Compound; Space group; Case; Functional; Remark; Result
hexagonal CdS(10-10)/t-ZrO2(100) junction; -; -; ML-r2SCAN+rVV10; this method failed a lab check; work of separation per unit area 0.77 J m-2
amorphous La0.7Be0.3O1.35/4H-SiC interface; -; -; ML-r2SCAN with hybrid band edges; "a learned potential made the glass; this method failed a lab check"; ΔE_c (insulator relative to the semiconductor) 0.48 eV
amorphous Sn55Al45 oxynitride with 50% N; -; -; ML-r2SCAN+rVV10; a learned potential made the glass; mass density 5.31 g/cm³
SiGe(110)/ZnTe(100) junction; -; -; ML-r2SCAN+rVV10; this method failed a lab check; work of separation per unit area 1.03 J m-2
RbKCuAs; P21/m; -; ML-r2SCAN+rVV10; -; formation enthalpy -0.43 eV/atom
Cu(111) on NbC(110) (rock salt structure); -; -; ML-r2SCAN+rVV10; this method failed a lab check; interface separation energy 3.46 J m-2
PbZr(BO3)2; R-3c; iridium on the zirconium site; ML-r2SCAN with HSE06 band edges; further charges may be stable; (+1/0) defect level above the top of the valence band 1.28 eV
Zr4GaSi3; P63/mmc; neutral silicon vacancy defect, Si-rich; ML-DFT-r2SCAN; -; defect formation enthalpy ΔH_f 2.63 eV
HfSe3; P21/m; Ag on Se's site; ML-DFT-HSE06; further charges may be stable; (0/-1) defect level above the top of the valence band 0.75 eV
Y-Se-Te-Sb glass (17 at.% Se, 10 at.% Te and 5 at.% Sb, balance Y); -; -; ML-DFT-r2SCAN; a learned potential made the glass; DC dielectric constant 17.5
amorphous Fe43B15Co42; -; -; ML-DFT-r2SCAN; a learned potential made the glass; E_form 0.03 eV/atom
Pd3Ni on amorphous ZrO2; -; -; ML-DFT-r2SCAN; "a learned potential made the glass; this method failed a lab check"; effective work function of the metal on the dielectric 4.81 eV
SbB2O3F3; P1; boron vacancy (Vac_B) diffusion, ion charge: 2, path: the easiest; ML-HSE06 on a learned potential's paths; -; migration energy 1.60 eV
(20-21) Hf2Zn2N surface; P-31m; -; ML-DFT-r2SCAN; -; surface energy 1.70 J m-2
Lu2Mg3O6; R3m; -; ML-DFT-r2SCAN; -; isotopically pure average lattice thermal conductivity at 300 K (r2SCAN, BTE) 10.3 W/(m·K)
Si24O47; P2; -; ML-DFT-r2SCAN; -; m_h 9.1 m₀